Estimated by a model fitted to DFT

Task: estimate the ML-HSE06 result for C occupying one O site immediately neighbouring substitutional In on the Hf site in HfO2 in Pca21.
Answer: association energy for C_O(+2) + In_Hf(-1) → C_O–In_Hf(+1) 0.96 eV

Task: estimate the ML-estimated HSE06 result for the La_Al-Re_Al complex in α-Al2O3.
Answer: binding energy associated with La_Al(0) + Re_Al(-2) + e⁻ → La_Al–Re_Al(-3) 0.61 eV

Q: What does ML-predicted HSE06 give for W migration by the interstitial mechanism in SiC in P63mc (4H, charge +1)?
A: The long-range migration barrier is 2.63 eV.

Task: estimate the ML-estimated DFT-HSE06 result for a substitutional O impurity complexed with a vanadium interstitial in Si (remark: shallow levels aren't counted).
Answer: (1+/0) donor level above the valence band 0.81 eV

Q: What does ML-HSE06 give for P on O's site next to a vacancy of O in monoclinic ZrO2?
A: The energy lowering upon pairing, P_O(-1) + v_O(-1) → P_O–v_O(-2) is 0.19 eV.